{"formula": "Ca2 Cr3 O12 Sr1", "sg": "C2, #5", "xc": "ML-r²SCAN", "static dielectric constant κ": 9}
{"formula": "Ga5 P3 S1 Se2", "sg": "Pmm2, #25", "xc": "ML-r²SCAN+rVV10", "estimated electronic band gap [eV]": 1.6}
{"formula": "Ir16 Si9", "sg": "Fm-3m, #225", "case": "(331) surface plane", "xc": "ML-r²SCAN", "ΔE_ads(CO) at the r²SCAN level [eV]": -2.4}
{"formula": "Ga2B", "sg": "P1", "case": "(03-1) surface", "xc": "an ML model of the study of adsorption in HSE06 (starting from r²SCAN's structures)", "ΔE_ads(CO) at the HSE06 level [eV]": -0.7}
{"formula": "I4/mmm tungsten disilicide (101) deposited on Cmm2 V2MoO8 (010)", "xc": "ML-r²SCAN+rVV10", "remark": "this method failed a lab check", "separation work [J/m²]": 2.1}
{"formula": "Cu1 Ge1 La3 Se7", "sg": "P6_3, #173", "xc": "ML-r²SCAN", "effective mass of electrons [m_0]": 0.8}
{"formula": "Au4 Fe3 Ga1", "sg": "P4/mmm, #123", "xc": "ML-r²SCAN", "plasma energy ħω_p [eV]": 5.6}
{"formula": "AgCu2TaTe4", "sg": "P-42m", "case": "(001) surface, from the bulk band edges", "xc": "ML-r²SCAN+rVV10", "valence band maximum below the vacuum level [eV]": 4.3}
{"formula": "As6 Eu1 Mg2 Ni7", "sg": "P-62m, #189", "xc": "ML-r²SCAN+rVV10", "plasma energy ħω_p [eV]": 2.8}
{"formula": "Au", "case": "dilute-limit Co incorporation", "xc": "ML-r²SCAN", "dissolution energy from the elemental solute [eV]": 0.6}
{"formula": "amorphous La0.7Al0.3O1.5 on 4H-SiC", "xc": "ML-r²SCAN with hybrid band edges", "remark": "a learned potential made the glass; this method failed a lab check", "ΔE_c (La0.7Al0.3O1.5 relative to 4H-SiC) [eV]": 0.6}
{"formula": "Ag1 Ga12", "sg": "I4/mmm, #139", "case": "(001) surface plane", "xc": "ML-r²SCAN", "vacuum work function [eV]": 4.3}